Estimates from a network trained on simulations for known or invented materials (not simulated directly)

When the AlF₃(01-12) (R-3c)/ScNbO₄(110) (P2/c) interface, coincidence cell 2 is calculated with ML-r²SCAN+rVV10 (remark: this method failed a lab check), the separation work is 1.16 J/m^2. We ran ML-r²SCAN on Ta in Ti at 400 K and found that its Gibbs free energy of grain boundary segregation is -0.20 eV. When amorphous Si77Pb11La8Ti4 oxide is calculated with ML-r²SCAN+rVV10 (remark: a learned potential made the glass), the modulus of elasticity is 58 GPa. We ran an ML model of a learned potential on a-Al₀.₄₄Mg₀.₃₉Sc₀.₁₇O₁.₃₁ and found that its mass density is 3.09 g/cm³. We ran ML-r²SCAN on a (20-1) slab of monoclinic Sm₆In₃Pd₂Pt₄ (C2/m) and found that its specific surface energy is 1.08 J/m^2. We ran ML-r²SCAN on PtBi on ZnTe(001) and found that its interfacial energy σ is 0.58 J/m^2. We ran ML-r²SCAN on amorphous tantalum gallium titanium oxynitride (Ga/(Ta+Ga+Ti) = 0.29, Ti/(Ta+Ga+Ti) = 0.25, N/(N+O) = 0.4) (remark: a learned potential made the glass) and found that its estimated electronic band gap taking tail states into account is 2.31 eV. We ran ML-r²SCAN on a (131) slab of orthorhombic BaYTi₄B₂N (Cmcm) and found that its specific surface energy is 1.17 J/m^2.